Within ML-DFT-r2SCAN, Mg3Cd9HgTe12S [P3] is found to have an electronic part of the relative permittivity (εel) of 6.84.
Within ML-r2SCAN+U and HSE06, CuFeO₃ [R3, rhombohedral] is found to have an electronic part of the relative permittivity (εel) of 11.9.
TiVO₄ [Pc, monoclinic] was studied in ML-DFT-HSE06, where its electronic part of the relative permittivity (εel) equals 6.16.
LiBa₂ReO₆ [Fm3̄m, cubic] was studied in ML-DFT-HSE06, where its electronic part of the relative permittivity (εel) equals 4.21.
AgNbO3 [P63/mmc] was studied in ML-DFT-r2SCAN, where its r2SCAN-calculated ε_inf equals 6.35.
CsNaMnSi4O10 [P-1] was studied in ML-r2SCAN+U and HSE06, where its electronic part of the relative permittivity (εel) equals 2.40.
Within ML-r2SCAN+U+rVV10 and HSE06, K₃CoBr₅ [Pnma, orthorhombic] is found to have an electronic part of the relative permittivity (εel) of 2.75.
Within ML-r2SCAN+U and HSE06, K₄CuTeO₆ [P1̄, triclinic] is found to have an electronic part of the relative permittivity (εel) of 3.01.
SrV₂NiO₈ [C2/c, monoclinic] was studied in ML-DFT-r2SCAN, where its electronic part of the relative permittivity (εel) equals 5.50.
Ho₂MgPdO₆ [P2₁/c, monoclinic] was studied in ML-DFT-r2SCAN, where its r2SCAN-calculated ε_inf equals 5.33.
Within ML-DFT-HSE06, MnVO₃ [R3̄, rhombohedral] is found to have an electronic part of the relative permittivity (εel) of 6.28.
NaCoTaO₄ [P3, trigonal] was studied in ML-r2SCAN+U and HSE06, where its electronic part of the relative permittivity (εel) equals 3.72.
Au2SiS3 [Cmc21] was studied in ML-r2SCAN and r2SCAN+rVV10, where its electronic part of the relative permittivity (εel) equals 6.47.
NaCaVO₄ [P2₁/c, monoclinic] was studied in ML-DFT-HSE06, where its electronic part of the relative permittivity (εel) equals 3.00.
Cs2ZnTe2 [Ibam] was studied in ML-DFT-r2SCAN, where its electronic part of the relative permittivity (εel) equals 4.45.
Within ML-DFT-HSE06, Na₈CoTe₆ [P6₃cm, hexagonal] is found to have an electronic part of the relative permittivity (εel) of 5.20.
Within ML-r2SCAN and r2SCAN+rVV10, CsTbCdTe₃ [Cmcm, orthorhombic] is found to have an electronic part of the relative permittivity (εel) of 6.14.
ZrMo₃O₈ [Ia3̄, cubic] was studied in ML-DFT-HSE06, where its electronic part of the relative permittivity (εel) equals 6.66.
Within ML-r2SCAN and HSE06, KZnGaF₆ [Imma, orthorhombic] is found to have an electronic part of the relative permittivity (εel) of 2.00.
YOF [Pbca, orthorhombic] was studied in ML-r2SCAN and HSE06, where its electronic part of the relative permittivity (εel) equals 3.14.
Ag₂ZnSiTe₃O [Cm, monoclinic] was studied in ML-r2SCAN and r2SCAN+rVV10, where its electronic part of the relative permittivity (εel) equals 8.1.
BaYO(BO₃) [P3₁21, trigonal] was studied in ML-DFT-HSE06, where its electronic part of the relative permittivity (εel) equals 3.12.
ThHSI [R3m, rhombohedral] was studied in ML-DFT-r2SCAN, where its r2SCAN-calculated ε_inf equals 5.55.
NiAlTeO6 [Pc] was studied in ML-HSE06, on the structure from r2SCAN+U, where its electronic part of the relative permittivity (εel) equals 5.17.
SrLi₄SnO₇ [R3̄c, rhombohedral] was studied in ML-DFT-HSE06, where its electronic part of the relative permittivity (εel) equals 3.09.
Within ML-DFT-HSE06, Pb₂ZrGeO₆ [R3m, rhombohedral] is found to have an electronic part of the relative permittivity (εel) of 5.37.
Sr₂₄Br₅Cl₅F₃₈ [P6̄2m, hexagonal] was studied in ML-DFT-HSE06, where its electronic part of the relative permittivity (εel) equals 2.45.
Within ML-DFT-HSE06, Rb3NpF7 [Cm] is found to have an electronic part of the relative permittivity (εel) of 2.06.
Within ML-DFT-HSE06, RbZn₂(AlS₃)Br₂ [P42₁2, tetragonal] is found to have an electronic part of the relative permittivity (εel) of 3.50.
Within ML-DFT-HSE06, MgMnSiO₅ [P1̄, triclinic] is found to have an electronic part of the relative permittivity (εel) of 4.33.
RbKAgP [P63] was studied in ML-DFT-r2SCAN, where its r2SCAN-calculated ε_inf equals 5.91.
Li₂S [P4₂/mnm, tetragonal] was studied in ML-DFT-r2SCAN, where its r2SCAN-calculated ε_inf equals 3.53.